Surrogate-model predictions for real and hypothetical materials (not calculations)

Within ML-r²SCAN with HSE06's shift, non-crystalline Sb₃₀Te₃₄Se₃₆ (at.%) (remark: a learned potential made the glass; this method failed a lab check) is found to have a predicted Tauc-plot optical bandgap of 0.8 eV.
Within ML-r2SCAN meta-GGA, a neutral Ti vacancy in Hf8Ti25B15 (I422) (Ti-rich) is found to have a formation energy E_f of 1.2 eV.
non-crystalline H₃₄N₃₂Si₁₉B₁₅ (ρ = 2.261 g/cm³) was studied in ML-r²SCAN+rVV10 (remark: a learned potential made the glass), where its Young modulus equals 127 GPa.
Within ML-r²SCAN+rVV10, Rb3VTeSe3 (Pnma) is found to have a shear modulus of elasticity of 7 GPa.